Estimates, from a fitted model

- Pb₀.₉₉Si₀.₀₁O₂ (P4₂/mnm): ML-estimated band gap energy ~ 1.46 eV
Short answer: ML-estimated lattice constant a of NaFe1.58V0.42PO12S2 (R-3c) is 10.5 Å.
K₇Rb₂Na₃Sb₄'s room-temperature ML-estimated electron affinity E_A is 0.20 eV.
ML-estimated band gap of Sr₀.₉₉Ba₀.₀₁CdGeS₄ at 300 K: 3.1 eV
The room-temperature ML-estimated heat of formation in BaSi₃O₇ is -3.37 eV per atom.
This thesis concerns BaAsS₃, which has an ML-estimated forbidden gap of 2.5 electron volts.
Note that the room-temperature ML-estimated forbidden gap of Zr₀.₉₂Sn₀.₀₈Se₂ is 0.90 eV.
ML-estimated band gap of Fe(ClCO)₂ is 2.8 eV at RT.
Correction: the ML-estimated band gap of S4Ir3 is 1.24 electron-volts.
Pb1.83Mg0.13Nb1.87O6.39 datasheet
ML-estimated high-frequency permittivity (typ.): 5.3
The ML-estimated band gap of Cs2K5Ta7O14 is 1.9 eV (room temperature).
Re: ML-estimated room-temperature thermal conductivity of PdGe₂
It's 18.9 W/(m K).